Surrogate-model predictions

monoclinic ZrO2, Na atom occupying a Zr site paired with an O atom at an interstitial site by surrogate HSE06 → defect-pair binding energy for Na_Zr(-1) + O_i(0) → Na_Zr–O_i(-1) 1.34 eV
sapphire (Al2O3), complex of a Ca_Al substitution and Fe on the Al site by ML-predicted HSE06 (remark: shallow levels aren't counted) → ε(+1/0) − E_V 0.97 eV
β-Ga2O3, nearest-neighbor pair of Fe replacing a Ga atom and a C atom occupying an O site by ML-estimated HSE06 → binding energy for C_O(0) + Fe_Ga(0) → C_O–Fe_Ga(0) 0.02 eV
4H-SiC, H_i interstitial beside cadmium on the carbon site by ML-estimated HSE06 → binding energy (positive if they attract) (Cd_C(+1) + H_i(+1) → Cd_C–H_i(+2)) 0.75 eV
monoclinic HfO2, nearest-neighbour configuration of one P atom in place of a host Hf atom and Ti on the Hf sublattice by estimated HSE06 (remark: shallow levels aren't counted) → transition level above valence band (+2/+1) 0.41 eV
α-quartz SiO2, gallium replacing an oxygen atom paired with interstitial lithium by ML-HSE06 → binding energy for Ga_O(+2) + Li_i(+1) → Ga_O–Li_i(+3) -0.79 eV
silicon, Cl_Si substitutional defect and the Li interstitial on neighbouring sites by ML-HSE06 → charge-conserving binding energy for Cl_Si(0) + Li_i(+1) → Cl_Si–Li_i(+1) 0.73 eV
fluorite CaF2, Cu_i defect as a nearest neighbour of the N_i defect by ML-HSE06 → binding energy of the 0 complex 1.11 eV
CuAu-type InGaAs2, substitutional Si on the Ga sublattice next to a Zn atom occupying a Ga site, an ordered alloy by ML-HSE06 → binding energy when E_F lies at the conduction band's bottom 0.29 eV
zinc-blende GaAs [F-43m], Al on Ga's site next to S on As's site by ML-estimated HSE06 → binding energy of the +1 complex 0.07 eV
wurtzite GaN, nearest-neighbor pair of lanthanum substituting for gallium and a carbon atom occupying a nitrogen site by estimated HSE06 → complex binding energy for total charge +5 1.63 eV
C [Fd-3m], substitutional Al on the C site next to Mn at an interstitial site by surrogate HSE06 → E_B (neutral) 5.17 eV
bixbyite Y2O3, nearest-neighbor pair of an O vacancy and Mn substituting for Y by surrogate HSE06 (remark: shallow levels aren't counted) → transition level above valence band (-2/-3) 5.66 eV
rutile TiO2, P substituting O and migrating via a O vacancy, q = +1 by ML-predicted r2SCAN → migration barrier 1.69 eV
MgO [Fm-3m], F occupying one O site and the Mg monovacancy side by side by ML-predicted HSE06 → binding energy (positive if they attract) (F_O(+1) + v_Mg(0) → F_O–v_Mg(+1)) 0.62 eV
wurtzite AlN [P63mc], Y-on-Al substitution in the first coordination shell of interstitial Co by surrogate HSE06 → complex binding energy with E_F at the valence band's top 0.18 eV
SnO2 [P42/mnm], vacancy-assisted Ge on Sn sites (with V_Sn) in charge state -4, rutile by surrogate r2SCAN → migration barrier 2.28 eV